Approximate values from a learned model for materials that may not exist (not first-principles results):

We ran ML-r2SCAN on rhombohedral HPSr (space group R3m) and found that its in-plane (ab) electron effective mass is 0.43 m_e.

When rhombohedral AlNiSrZn (space group R3m) is calculated with ML-r2SCAN, the transverse speed of sound is 2.51 km/s.

When tetragonal InIr5P2Y2 (space group P4/mbm) is calculated with ML-r2SCAN, the lowest plasmon excitation energy is 18.4 eV.

We ran ML-r2SCAN on monoclinic Na2O8Si3Zn (space group P21) and found that its highest longitudinal piezoelectric constant e is 0.13 C/m².

When SnTe (111)/BaHg2N2 (0001) (P-3m1) is calculated with ML-r²SCAN+rVV10, the interface dipole potential is 0.05 eV.

We ran ML-r2SCAN on tetragonal Ga4Pt3Sm2Sn (space group P-4m2) and found that its volume-specific absorption cross-section σ_abs/V of a small sphere in H₂O (400–700 nm) is 17.8 μm²/μm³.

We ran ML-r²SCAN+U on orthorhombic Fe2GdKO5 (space group Pmma) (at 300 K) and found that its median speed of heat-carrying phonons is 2.82 km/s.

We ran ML-r2SCAN on rhombohedral Mo4Ta3Ti (space group R3m) and found that its longitudinal acoustic velocity is 5.02 km/s.